Machine-learning estimates, not calculations

HfSiO4 (I41/amd), nearest-neighbor pair of interstitial Co and a Te_O substitution by ML-predicted HSE06 (remark: shallow levels aren't counted) -> energy of the 0/-1 transition above the valence band top 5.75 eV